Estimates, from a fitted model

For each compound: ML-estimated linear thermal expansion coefficient [10⁻⁶ K⁻¹]; ML-estimated highest optical phonon frequency [cm⁻¹]
ScBr3O6: 28.1 810
Zr0.92Ti0.08C: 7.3 564
Rb3Ge3H5O: 29.5 2076
Sc2Cr2Bi2O9: 8.9 748
WN0.588Ge0.392 (Fm-3m, no. 225): 6.7 582
Sm(GaS)3: 13.5 332
Mn2FeH6: 17.7 1802
La2Nb2TlPO12: 8.4 1007
Ce(LiGe)2: 18.9 381
Ba5CaO6: 15.7 330
In4Ti3O12: 10.0 778
Tl0.6Cu1.36S: 21.1 299
Eu2Si(VTe4)2(V2Te7): 15.7 363
Yb0.003Y0.778Lu0.219VS3.2O0.8: 8.6 697
ZrSb0.8415Al0.0935: 10.4 286
Sr4Ga19Ir6: 13.8 237
GaBrO: 16.1 769
Ca4.82Tb0.18P3O12F: 12.7 1124
Na0.94Ti0.6Ni0.4O2: 13.2 682
Ni0.94Au0.06: 13.1 293
Au0.96In0.04 (P63/mmc): 16.0 154
Fe2.4Ge1.6: 15.2 313
Ga0.97Al0.03Se: 9.7 339
Fe1.97Mn0.03N0.658C0.262: 17.5 807